Crystal, Space group, Method, Result
La2(SeO4)3, C2/c, "ML-r2SCAN, quasi-harmonic to first order", mean linear thermal expansion at 300 K by r2SCAN 8.5 10⁻⁶/K
Ag2CoSiTe4, I-42m, ML-r2SCAN+rVV10, hole mass 0.67 m_e
tetragonal Y4CoGa, P4/mcc, ML-DFT (r2SCAN), plasma frequency 1.91 eV
monoclinic Lu2ZrO5, C2/m, ML-r2SCAN+U, energy of formation -3.83 eV per atom